Surrogate-model predictions

We ran estimated HSE06 on Cl at a site normally held by N adjacent to the K interstitial in wurtzite AlN and found that its binding energy for E_F pinned at mid-gap is -1 eV.

We ran ML-predicted HSE06 on a complex of a lanthanum atom occupying an indium site and tellurium replacing an oxygen atom in InGaZnO4 [P2/m] (an ordered alloy) and found that its energy released by the reaction La_In(0) + Te_O(0) → La_In–Te_O(0) is 0.12 eV.